Estimates for ideal, clean interfaces

1. film of TaB(111) [Cmcm] on NdSb(100) [Fm3̄m]: estimated r2SCAN+rVV10 W_sep 2.1 J/m^2
2. film of Ti₅Se₄(110) [I4/m] on CoGa(110) [Pm3̄m]: estimated r2SCAN+rVV10 W_sep 1.5 J/m^2
3. Pna21 BeSiN2(010) on P63/mmc BaAgP(0001): estimated r2SCAN+rVV10 W_sep 0.7 J/m^2
4. P21/m ZrTe3(001) on Fd-3m HfMo2(100): estimated r2SCAN+rVV10 W_sep 2.7 J/m^2
5. film of TaAs(001) [I4₁md] on Nb₃Se₄(101̄0) [P6₃/m]: estimated r2SCAN+rVV10 W_sep 2.6 J/m^2
6. film of Cu(110) [Fm3̄m] on BaSe₃(001) [P4̄2₁m]: estimated r2SCAN+rVV10 (remark: this method failed a lab check: work of separation) W_sep 1.8 J/m^2
7. film of SrPd₅(101̄0) [P6/mmm] on TaNi₂(110) [I4/mmm]: estimated r2SCAN+rVV10 W_sep 4.3 J/m^2
8. NiAl(110) on top of Ta-terminated ε-Fe2N-type Ta₂N(101̄1): estimated r2SCAN+rVV10 (remark: this method has passed no lab check, and failed one on pairs that react) W_sep 4 J/m^2
9. film of VN(100) [Fm3̄m] on Cu₃Au(100) [Pm3̄m]: estimated r2SCAN+rVV10 W_sep 2.1 J/m^2
10. film of Mo₃B₂(110) [P4/mbm] on Nb₃Sn(110) [Pm3̄n]: estimated r2SCAN+rVV10 W_sep 6.1 J/m^2
11. film of TaAs(001) [I4₁md] on Ba₃SiO₅(001) [I4/mcm]: estimated r2SCAN+rVV10 (remark: this method failed a lab check: work of separation) W_sep 1.2 J/m^2
12. In(101) on top of V-terminated cubic perovskite-type SrVO₃(001): estimated r2SCAN+rVV10 (remark: this method has passed no lab check, and failed one on pairs that react) W_sep 0.8 J/m^2
13. film of K(100) [Im3̄m] on Mo₂B(001) [I4/mcm]: estimated r2SCAN+rVV10 W_sep 1.3 J/m^2
14. Fm-3m Ir(110) on Pnnm OsSb2(101): estimated r2SCAN+rVV10 (remark: this method failed a lab check: work of separation) W_sep 3.4 J/m^2
15. Im-3m K(111) on P63/mmc WSe2(0001): estimated r2SCAN+rVV10 (remark: this method failed a lab check: work of separation) W_sep 0.5 J/m^2
16. film of Nb₃Te(111) [Pm3̄n] on Ag(111) [Fm3̄m]: estimated r2SCAN+rVV10 W_sep 2.3 J/m^2
17. film of Mo(100) [Im3̄m] on V₅Si₃(110) [I4/mcm]: estimated r2SCAN+rVV10 W_sep 5 J/m^2
18. F-43m ErNiSb(110) on Fm-3m KCl(110): estimated r2SCAN+rVV10 W_sep 1 J/m^2
19. film of Ir₄Si₅(001) [P2₁/m] on Ir(110) [Fm3̄m]: estimated r2SCAN+rVV10 W_sep 5.2 J/m^2
20. film of LaPt₂(110) [Fd3̄m] on Er₂O₂Se(011̄1) [P3̄m1]: estimated r2SCAN+rVV10 (remark: this method failed a lab check: work of separation) W_sep 1.4 J/m^2
21. Hf(0001) on top of rock salt-type CaO(001): estimated r2SCAN+rVV10 (remark: this method failed a lab check: a work of adhesion's change between two substrates) W_sep 1 J/m^2
22. P-6m2 MoP(10-11) on Pnma IrSi(101): estimated r2SCAN+rVV10 W_sep 3.5 J/m^2
23. R-3m TlSbTe2(0001) on Pnma YCuS2(001): estimated r2SCAN+rVV10 W_sep 0.3 J/m^2
24. Pm-3m NdZn(111) on Pmmn Cu3Al(100): estimated r2SCAN+rVV10 W_sep 2.5 J/m^2
25. film of TaRuSb(110) [F4̄3m] on MoO₃(100) [Pnma]: estimated r2SCAN+rVV10 W_sep 2 J/m^2
26. film of ScPd₃(111) [Pm3̄m] on BaTiO₃(100) [Amm2]: estimated r2SCAN+rVV10 (remark: this method failed a lab check: work of separation) W_sep 1.8 J/m^2
27. Cmcm VB(010) on Ibam SiS2(110): estimated r2SCAN+rVV10 (remark: this method failed a lab check: work of separation) W_sep 1.9 J/m^2
28. film of ZrTe₃(101̄) [P2₁/m] on KZnF₃(110) [Pm3̄m]: estimated r2SCAN+rVV10 (remark: this method failed a lab check: work of separation) W_sep 0.5 J/m^2
29. film of TlSbTe₂(0001) [R3̄m] on ZnTe(111)A [F4̄3m]: estimated r2SCAN+rVV10 W_sep 0.3 J/m^2
30. film of K(100) [Im3̄m] on ScGe₂(010) [Cmcm]: estimated r2SCAN+rVV10 W_sep 1.2 J/m^2
31. film of Tl(101̄1) [P6₃/mmc] on Cr₃Si(110) [Pm3̄n]: estimated r2SCAN+rVV10 W_sep 2.4 J/m^2
32. film of YN(100) [Fm3̄m] on Ba₂ZnSb₂(010) [Ibam]: estimated r2SCAN+rVV10 W_sep 0.6 J/m^2